All results below come from a machine-learned surrogate that estimates what the named method would give; none is a calculation or measurement. Some random noise has been added.

The ML-HSE06 pair dissociation energy (energy needed to split the neutral pair into isolated neutral defects) for one Fe atom in an interstitial position as a nearest neighbour of Ag on the Ge sublattice in SiGe, ordered as zinc blende (the real alloy is random) is 1.32 eV.
Property: dopant segregation energy; system: the V3B2/Si(001) interface with interstitial Hf (remark: an idealized interface); ML-r2SCAN value: -2.32 eV.
Density functional theory with ML-r2SCAN puts the segregation energy (final minus initial energy as the dopant leaves the semiconductor interior for the best interface site) for Ag3Sn on Si(001) with a single Cu interstitial at the interface (remark: an idealized interface) at -1.1 eV.
The interface segregation energy (lowest-energy interface site minus semiconductor bulk site) obtained with ML-r2SCAN for N at an interstitial site at the interface that Si(001) forms with amorphous Al0.6Nd0.4O1.5 (remark: an idealized interface; a learned potential made the glass) is -1.5 eV.
ML-HSE06 puts the neutral-pair binding energy (positive when the pair is more stable than its separate neutral parts) for the first-neighbour pair formed by a single Fe interstitial and a single Sc atom replacing Ge in SiGe, ordered as zinc blende (the real alloy is random) at 2.31 eV.
The predicted film-substrate work of separation (including relaxation, with the impurity remaining on the surface where it is more stable) for the Pb(111)/V-ended 211 MAX-type V2AlC(0001) boundary decorated with B at 11.8 atoms per nm² (remark: not checked against measurements), using ML-r2SCAN, is 1.2 J/m².
The ML-HSE06 result for the defect-pair binding energy (all species neutral, positive for attraction) of the first-neighbour pair formed by an extra Al atom between lattice sites and C at a site normally held by Si in hafnon, HfSiO4 is 2.25 eV.
For a defect pair in In2O3 with substitutional Sc on the In site next to one vanadium atom in an interstitial position, ML-HSE06 gives the neutral binding energy (referenced to the two isolated neutral defects, positive if pairing is favoured) as about 0.7 eV.
Q: What is the ML-r2SCAN bulk-to-interface transfer energy (dopant energy at the best interface site minus that in the semiconductor) for a single Ge atom replacing Si where Ti2N (relaxed from COD 1100031) meets Si(001) (remark: an idealized interface)? A: -0.03 eV.
